{"compound": "Ni7Ge", "space_group": "Fm-3m", "method": "ML-DFT-r2SCAN", "ρ(300 K) [uOhm cm]": 12}
{"compound": "BiCo3(BO3)4", "space_group": "R32", "method": "ML-DFT-r2SCAN", "electron effective mass [m_0]": 6}
{"compound": "U2Ba2O7", "space_group": "Imma", "method": "ML-r²SCAN+U", "formation enthalpy [eV per atom]": -3.5}
{"compound": "KCeAgSe3", "space_group": "P21/m", "method": "ML-r²SCAN+rVV10", "effective hole mass [m_0]": 2.3}